Rough figures, taken from calculations and perturbed at random

[approximate DFT-HSE06] β-Ga2O3, Zr_Ga-Ge_Ga associate (remark: at or just beyond a band edge in HSE06): (2+/0) CTL above the VBM = 4.08 eV
[approximate DFT-HSE06] α-Al2O3 (space group #167), C_O-C_Al associate (remark: the host may rearrange around C_Al–C_O(+7); C_Al–C_O(+7) may not be converged; C_Al–C_O(+5) may not be converged; the host may rearrange around C_Al–C_O(+5); a level of C_Al–C_O may be missing): (7+/5+) CTL above the VBM = 0.09 eV
[approximate DFT-HSE06] hexagonal La2O3 (space group #164), Y_La-N_O associate (remark: the host may rearrange around N_O–Y_La(+3); the host may rearrange around N_O–Y_La(+2)): (3+/2+) CTL above the VBM = 1.91 eV
[approximate DFT-HSE06] AlN, Va_N-Be_Al associate: (2+/1+) CTL above the VBM = 1.87 eV